Q: What does ML-r2SCAN+rVV10 give for cubic BAs(110)/orthorhombic Pb3O4(100) (remark: this method failed a lab check)?
A: The ideal work of separation (W_sep) is 1.7 J/m2.

Q: What does ML-r2SCAN+rVV10 give for P3121 BaZnO2(01-12) on R-3c IrF3(0001) (remark: this method failed a lab check)?
A: The ideal work of separation (W_sep) is 2.7 J/m2.

Q: What does ML-r2SCAN+rVV10 give for tetragonal Sn(101)/monoclinic Y2Si2O7(010) (remark: this method failed a lab check)?
A: The ideal work of separation (W_sep) is 0.8 J/m2.

Task: estimate the ML-r2SCAN+rVV10 result for R-3m CdCN2(01-12) on Pmc21 ScAlN2(010) [wurtzite (10-10)] (remark: this method failed a lab check).
Answer: ideal work of separation (W_sep) 1.5 J/m2

Q: What does ML-r2SCAN+rVV10 give for hexagonal TaB2(10-11)/tetragonal Nb3Si(100) (remark: this method failed a lab check)?
A: The ideal work of separation (W_sep) is 3.7 J/m2.

Q: What does ML-r2SCAN+rVV10 give for P-6m2 LiPd(10-11) on Cc Cu2GeS3(010) (remark: this method failed a lab check)?
A: The ideal work of separation (W_sep) is 1.8 J/m2.

Task: estimate the ML-r2SCAN+rVV10 result for hexagonal TaSi2(10-10)/pyrochlore La2Zr2O7(110) (remark: this method failed a lab check).
Answer: ideal work of separation (W_sep) 1.4 J/m2

Q: What does ML-r2SCAN+rVV10 give for TaN(11-20) [P-6m2]/Rb2NiO2(011) [Immm] (remark: this method failed a lab check)?
A: The ideal work of separation (W_sep) is 1.5 J/m2.

Q: What does ML-r2SCAN+rVV10 give for tetragonal NdOBr(001)/hexagonal MoSe2(0001) (remark: this method failed a lab check)?
A: The ideal work of separation (W_sep) is 0.2 J/m2.

Task: estimate the ML-r2SCAN+rVV10 result for tetragonal BaNb4O6(001)/ferroelectric orthorhombic ZrO2(100) (remark: this method failed a lab check).
Answer: ideal work of separation (W_sep) 1.7 J/m2

Q: What does ML-r2SCAN+rVV10 give for antifluorite Rh2P(100)/perovskite CaSnO3(010) (remark: this method failed a lab check)?
A: The ideal work of separation (W_sep) is 2.5 J/m2.

Q: What does ML-r2SCAN+rVV10 give for rhombohedral TlBiTe2(0001)/tetragonal Si3Ge(110) [diamond structure (100)] (remark: this method failed a lab check)?
A: The ideal work of separation (W_sep) is 0.8 J/m2.

Task: estimate the ML-r2SCAN+rVV10 result for Fdd2 PtF4(100) on P6222 NbGe2(10-10) (remark: this method failed a lab check).
Answer: ideal work of separation (W_sep) 3.7 J/m2

Task: estimate the ML-r2SCAN+rVV10 result for AlB2-type ThNi2(10-11)/cubic TiW(100) [bcc (100)], fit 3 (remark: this method failed a lab check).
Answer: ideal work of separation (W_sep) 3.6 J/m2

Q: What does ML-r2SCAN+rVV10 give for bcc Cr(111)/tetragonal BaO2(001) (remark: this method failed a lab check)?
A: The ideal work of separation (W_sep) is 4.9 J/m2.

Task: estimate the ML-r2SCAN+rVV10 result for TaN(10-10) [P-62m]/rhombohedral SrCN2(01-12) (remark: this method failed a lab check).
Answer: ideal work of separation (W_sep) 1.9 J/m2

Q: What does ML-r2SCAN+rVV10 give for trigonal SrMg2Bi2(10-11)/rock-salt NiO(100) (remark: this method failed a lab check)?
A: The ideal work of separation (W_sep) is 1.0 J/m2.

Task: estimate the ML-r2SCAN+rVV10 result for bcc Mo(110)/cubic BaNbO3(111) (remark: this method failed a lab check).
Answer: ideal work of separation (W_sep) 3.4 J/m2

Q: What does ML-r2SCAN+rVV10 give for trigonal Li2CeP2(0001)/rock-salt ThP(100) (remark: this method failed a lab check)?
A: The ideal work of separation (W_sep) is 1.2 J/m2.

Task: estimate the ML-r2SCAN+rVV10 result for rhombohedral RbTbSe2(10-11)/cubic InAs(110) (remark: this method failed a lab check).
Answer: ideal work of separation (W_sep) 0.4 J/m2

Task: estimate the ML-r2SCAN+rVV10 result for F-43m ZnTe(110) on Pm-3m RuAl(100) (remark: this method failed a lab check).
Answer: ideal work of separation (W_sep) 2.9 J/m2

Q: What does ML-r2SCAN+rVV10 give for Cmcm ZrSi(010) on Fd-3m Lu2Ti2O7(100) (remark: this method failed a lab check)?
A: The ideal work of separation (W_sep) is 1.3 J/m2.

Q: What does ML-r2SCAN+rVV10 give for cubic SrO(100)/trigonal HfS2(0001) (remark: this method failed a lab check)?
A: The ideal work of separation (W_sep) is 0.4 J/m2.

Task: estimate the ML-r2SCAN+rVV10 result for PbFCl-type BaHCl(001)/tetragonal LaOCl(001) (remark: this method failed a lab check).
Answer: ideal work of separation (W_sep) 0.5 J/m2

Q: What does ML-r2SCAN+rVV10 give for cubic GaP(100)/tetragonal SrTiN2(001) (remark: this method failed a lab check)?
A: The ideal work of separation (W_sep) is 1.4 J/m2.

Q: What does ML-r2SCAN+rVV10 give for Pm-3m VTc(100) on P4/nmm AgLaOS(001) (remark: this method failed a lab check)?
A: The ideal work of separation (W_sep) is 2.6 J/m2.

Task: estimate the ML-r2SCAN+rVV10 result for tetragonal SrHCl(001)/cubic Y2Ti2O7(110) (remark: this method failed a lab check).
Answer: ideal work of separation (W_sep) 0.4 J/m2

Task: estimate the ML-r2SCAN+rVV10 result for orthorhombic BaTiO3(100)/tetragonal Ca3BN3(110) (remark: this method failed a lab check).
Answer: ideal work of separation (W_sep) 2.3 J/m2

Task: estimate the ML-r2SCAN+rVV10 result for Fm-3m LaSb(100) on I-42d AgInTe2(001) (remark: this method failed a lab check).
Answer: ideal work of separation (W_sep) 0.8 J/m2

Q: What does ML-r2SCAN+rVV10 give for P-31c Ti3O(0001) on Fddd TiSi2(001) (remark: this method failed a lab check)?
A: The ideal work of separation (W_sep) is 4.6 J/m2.

Task: estimate the ML-r2SCAN+rVV10 result for orthorhombic BaCu2Se2(001)/cubic CoSi2(111) (remark: this method failed a lab check).
Answer: ideal work of separation (W_sep) 1.8 J/m2

Q: What does ML-r2SCAN+rVV10 give for cubic Nb3Ge(111)/cubic GaAs(111)B (remark: this method failed a lab check)?
A: The ideal work of separation (W_sep) is 3.3 J/m2.